# Approximate values from a learned model for real and hypothetical materials

Compound, Space group, Case, Theory, Remark, Result
MgSiO3, Cmcm, -, ML-GW (G0W0 from r2SCAN), -, predicted band gap 8.64 eV
cesium tetrathioarsenate, "I-43m, cubic", -, ML-r2SCAN+rVV10, -, predicted band gap 2.58 eV
amorphous (Ta2O5)0.808(Ga2O3)0.115(ZrO2)0.077, -, -, ML-r2SCAN+rVV10, a learned potential made the glass, formation energy -2.95 eV/atom
Ir2P on a CdTe (110) substrate, -, -, ML-r2SCAN with HSE06 band edges, this method failed a lab check, electron barrier 0.24 eV
amorphous Te oxynitride with 17% N, -, -, ML-DFT (r2SCAN), a learned potential made the glass, formation energy -1.26 eV/atom
"trigonal SnS2 (0001)/orthorhombic YCuS2 (100), fit 2", -, -, ML-r2SCAN+rVV10, this method failed a lab check, work of separation 0.26 J/m²
"amorphous Si46C54 (at.%, 2.608 g/cm3)", -, -, ML-r2SCAN+rVV10, a learned potential made the glass, formation energy 0.29 eV/atom
amorphous C43B57 at 2.391 g/cm³, -, -, ML-r2SCAN+rVV10, a learned potential made the glass, Young's modulus 316 GPa
lanthanum aluminate, "Imma, orthorhombic", (121) surface plane, ML-DFT (r2SCAN), -, ionization energy 6.51 eV
KNaTiO3, "P21, monoclinic", -, ML-hybrid DFT (HSE06), without LO-TO splitting, top optical phonon 847 cm-1
LaScCTe, P63mc, -, ML-DFT (r2SCAN), -, predicted band gap 0.00 eV
Sr0.5Pb0.5Zr0.75Ti0.25O3/K0.5Na0.5Ta0.25Nb0.75O3 heterojunction on LaGaO3(001), -, -, an ML model of a dielectric-dependent hybrid + spin-orbit coupling, this method failed a lab check, electron barrier from the first layer into the second -1.27 eV
MoRh3 on an O-terminated diamond (001) substrate, -, -, ML-r2SCAN with HSE06 band edges, this method failed a lab check, electron barrier 3.26 eV
amorphous La45Si40Al15 oxynitride with 23% N, -, -, ML-DFT (r2SCAN), a learned potential made the glass, predicted gap with tail states 3.30 eV
Ca2Pd4Ge3, "Cmce, orthorhombic", (110) surface plane, ML-RPBE, -, adsorption energy of H by RPBE -0.24 eV
ZrNi on an InAlP2 (001) substrate, -, -, ML-DFT (r2SCAN), -, interface energy -0.57 J/m²
Ac2FeCrO6, P4/mmm, at 300 K, ML-r2SCAN+U, -, isotopically pure lattice thermal conductivity 5.9 W/(m K)
CsPoN, "C2/m, monoclinic", "(100) surface plane, from the bulk band edges", ML-DFT (r2SCAN), -, ionization energy 3.17 eV
crystalline Zr3HfN4 on amorphous Al2O3, -, -, ML-DFT (r2SCAN), a learned potential made the glass; this method failed a lab check, effective work function 4.02 eV
C13H18FClO, "P21, monoclinic", -, ML-r2SCAN+rVV10, -, mean electron mass 6.3 m_e
C2H6Sb6O2, "Cc, monoclinic", -, ML-hybrid DFT (HSE06), -, predicted band gap 1.45 eV
"amorphous SiO2/HfO2 with a mixed-oxide dipole layer (75% Mo, 25% Ge)", -, -, ML-DFT (r2SCAN), a learned potential made the glass; this method failed a lab check; the HfO2 is largely crystalline, threshold shift -0.200 V
Nb2Ru3Si2, "R3m, rhombohedral", (0001) surface plane, ML-DFT (r2SCAN), -, ionization energy 4.49 eV
HfSiS/single-layer MoSSe (Se side down), -, -, ML-r2SCAN+rVV10 with HSE06 band edges, this method failed a lab check, electron barrier 1.17 eV
"cubic TaC (100)/hexagonal TaSi2 (10-10), fit 2", -, -, ML-r2SCAN+rVV10, this method failed a lab check, work of separation 2.65 J/m²
lanthanum phosphate, "I41/amd, tetragonal", (100) surface plane, ML-DFT (r2SCAN), -, ionization energy 7.19 eV
InNb2MoO6, "Amm2, orthorhombic", -, ML-DFT (r2SCAN), -, energy of formation -2.24 eV/atom
Ca2Pd3Al5, "Ibam, orthorhombic", (121) surface plane, ML-DFT (r2SCAN), -, surface energy 1.15 J/m2
amorphous Ge33Si16Sb3Te23Se25, -, -, ML-hybrid DFT (HSE06), a learned potential made the glass, predicted gap without tail states 1.62 eV
Ga2TeSeCl2, "Pmmm, orthorhombic", -, ML-DFT (r2SCAN), -, bulk modulus 17.3 GPa
amorphous (Ta2O5)0.56(Nb2O5)0.31(La2O3)0.13, -, -, ML-r2SCAN+rVV10, a learned potential made the glass, density 6.39 g/cm³
Fe5Nb5O17, "Pnnm, orthorhombic", "neutral Nb vacancy defect, niobium chemical potential at its upper limit", ML-DFT (r2SCAN), -, defect formation energy 4.28 eV